Machine-learning estimates, not calculations

{"formula": "TiO2", "sg": "P42/mnm", "case": "interstitial fluorine diffusion, rutile, charge -1", "xc": "ML-r2SCAN", "diffusion barrier [eV]": 0.5}
{"formula": "Al2O3", "sg": "C2/m", "case": "S atom at an interstitial site with charge +2, θ-phase", "xc": "ML-predicted r2SCAN", "energy barrier for diffusion (excluding formation) [eV]": 0.74}
{"formula": "quartz-type GeO2", "case": "nearest-neighbor pair of a lithium atom at an interstitial site and an extra, interstitial copper atom", "xc": "estimated HSE06", "remark": "shallow levels aren't counted", "E(+3/+2) − E_VBM [eV]": 0.71}
{"formula": "zircon-type HfSiO4", "case": "As_O substitution paired with Lu replacing a Hf atom", "xc": "estimated HSE06", "remark": "shallow levels aren't counted", "transition level below conduction band (+4/+2) [eV]": 5.78}
{"formula": "SnO2", "sg": "P42/mnm", "case": "Mo hopping via vacancies, rutile, on Sn's site, paired with a vacancy of Sn, charge -2", "xc": "surrogate HSE06", "migration enthalpy [eV]": 3.91}
{"formula": "ZnTe", "case": "S on Te moving with a neighbouring V_Te with charge 0, zinc-blende", "xc": "ML-HSE06", "migration barrier [eV]": 2.04}
{"formula": "rhombohedral LaAlO3", "case": "zirconium atom occupying an aluminum site next to a missing oxygen atom", "xc": "ML-estimated HSE06", "binding energy of the pair in charge state 0 [eV]": 0.27}
{"formula": "HfO2", "sg": "P21/c", "case": "interstitial Mn diffusion, monoclinic, charge +4", "xc": "surrogate r2SCAN", "migration barrier [eV]": 2.65}
{"formula": "bulk 2H-WS2", "case": "interstitial oxygen beside substitutional rhenium on the tungsten sublattice", "xc": "surrogate HSE06", "pair binding energy at total charge +1 [eV]": 0.19}
{"formula": "molybdenite (MoS2)", "sg": "P63/mmc", "case": "carbon on the molybdenum site beside substitutional beryllium on the molybdenum sublattice", "xc": "ML-predicted HSE06", "binding energy (positive if they attract) (Be_Mo(-1) + C_Mo(0) → Be_Mo–C_Mo(-1)) [eV]": 0.79}
{"formula": "monoclinic Ga2O3", "case": "Mn interstitial next to an extra Li atom between lattice sites", "xc": "estimated HSE06", "fixed-charge binding energy for Li_i(+1) + Mn_i(+2) → Li_i–Mn_i(+3) [eV]": -0.62}
{"formula": "rock-salt MgO", "case": "complex of Nb replacing a Mg atom and Ti substituting for Mg", "xc": "ML-estimated HSE06", "remark": "shallow levels aren't counted", "0/-1 charge-state transition energy above the VBM [eV]": 6.39}
{"formula": "wurtzite GaN", "case": "complex of an O_N substitution and a strontium atom occupying a gallium site", "xc": "estimated HSE06", "defect-pair binding energy for O_N(+1) + Sr_Ga(0) → O_N–Sr_Ga(+1) [eV]": 0.86}
{"formula": "crystalline InGaZnO4, with Ga and Zn ordered in rows", "case": "single Sn atom replacing In directly beside the Na_Ga substitutional defect", "xc": "ML-HSE06", "remark": "shallow levels aren't counted", "transition level above valence band (0/-1) [eV]": 0.74}
{"formula": "4H-SiC", "sg": "P63mc", "case": "In on Si's site next to vanadium (V, which isn't a vacancy) on Si's site", "xc": "estimated HSE06", "remark": "shallow levels aren't counted", "charge-state transition level (-/2-) referenced to the VBM [eV]": 2.58}
{"formula": "monoclinic ZrO2", "case": "nearest-neighbour configuration of Na at an interstitial site and a single Be atom replacing Zr", "xc": "ML-estimated HSE06", "binding energy for Be_Zr(+1) + Na_i(+1) → Be_Zr–Na_i(+2) [eV]": 0.89}
{"formula": "antiferrodistortive SrTiO3", "case": "Ga_Sr-V_O pair", "xc": "ML-predicted HSE06", "remark": "shallow levels aren't counted", "+3/+1 level relative to the VBM [eV]": 3.12}
{"formula": "bixbyite Y2O3", "case": "nearest-neighbour pair of a single N atom replacing O and I at a site normally held by O", "xc": "ML-predicted HSE06", "remark": "shallow levels aren't counted", "thermodynamic charge transition level (+3/+2) from the valence band [eV]": 1.56}
{"formula": "hexagonal La2O3", "case": "C-on-La substitution immediately neighbouring a single S atom replacing O", "xc": "surrogate HSE06", "energy lowering upon pairing, C_La(+1) + S_O(0) → C_La–S_O(+1) [eV]": 1.92}
{"formula": "bulk hexagonal BN", "case": "Ca substituting for B in the first coordination shell of the La-on-B substitution", "xc": "ML-HSE06", "remark": "shallow levels aren't counted", "ε(+2/+1) measured down from the conduction band edge [eV]": 4.91}
{"formula": "zinc-blende GaAs", "case": "first-neighbour pair formed by the Cl_i defect and O on the As sublattice", "xc": "surrogate HSE06", "remark": "shallow levels aren't counted", "(+2/0) level measured from the valence band maximum [eV]": 0.18}
{"formula": "w-AlN", "case": "Mo_Al substitution next to Zr in place of one Al atom", "xc": "estimated HSE06", "remark": "shallow levels aren't counted", "location of ε(+4/+3) above the valence band edge [eV]": 0.35}
{"formula": "BAs", "sg": "F-43m", "case": "Li_B bound to a nearest-neighbour B vacancy carrying total charge +1, zinc-blende", "xc": "estimated HSE06", "long-range migration barrier [eV]": 3.2}
{"formula": "zinc-blende ZnSe", "case": "Fe_i defect in the first coordination shell of C on the Se sublattice", "xc": "ML-HSE06", "remark": "shallow levels aren't counted", "(+1/0) level measured from the valence band maximum [eV]": 0.34}